ML-r2SCAN+rVV10 predicts that AgMg(110) on B-ended MgB2(10−14) (aluminium diboride structure) (remark: this method failed a lab check) has a work of separation of 1.78 J/m².